These calculated values have been blurred a little, so none is exact

crystal; space group; system; method; remark; result
Al2O3; R-3c; interstitial Sb in the +5 charge state, corundum; approximate r2SCAN; In r2SCAN a form with the displaced host atom further from the guest, or the host further rearranged, lies up to 0.7 eV below the lowest compact form; hopping barrier for long-range diffusion (in all three dimensions) 4.16 eV
La2O3; -; Ta(i) carrying total charge +5, hexagonal; approximate r2SCAN; -; migration barrier (within the (0 0 1) plane) 1.81 eV